Rough figures, taken from calculations and perturbed at random

We ran approximate HSE06 on N on O's site next to Ti on Hf's site in HfO2 in Pca21 and found that its binding energy Eb (neutral pair from neutral constituents, energy cost of separating the pair) is 0.09 eV.